However they are worded, all statements below give machine-learned estimates of the named method's results, not calculations or measurements. Some random noise has been added.

Within the surrogate HSE06 approximation, the pairing energy (isolated neutral defects minus neutral pair, positive if bound) for Ba occupying one Si site paired with the V_Si defect at nearest-neighbour distance in SiGe, ordered as zinc blende (the real alloy is random) takes the value 2.9 eV.
Turning to Zn on the Si sublattice at the junction of Cu and SiGe(110) (remark: an idealized interface), the surrogate r2SCAN interfacial segregation energy amounts to about -1.07 eV.
For the nearest-neighbour pair of one Ca atom in place of a host Ti atom and the Mn_i defect in TiO2 (I41/amd), the pair binding strength (energy by which the neutral pair lies below its separate neutral constituents) expected from surrogate HSE06 is 4.37 eV.
For the pair stabilization energy (energy saved by combining two neutral defects into a neutral complex) for a complex of interstitial F and the Cl_i defect at nearest-neighbour separation in Si, the surrogate HSE06 value is about 0.62 eV.
Using surrogate HSE06, we find that the neutral-state binding energy for a defect pair in Ge with an extra N atom between lattice sites next to a substitutional Mg atom is about 1.80 eV.
Modelling the C_Si substitutional defect in the interfacial region of YGe/Si(111) (remark: an idealized interface) with surrogate r2SCAN, one finds that the segregation energy (minimum dopant energy over interface sites minus its energy within the semiconductor) is about -0.86 eV.
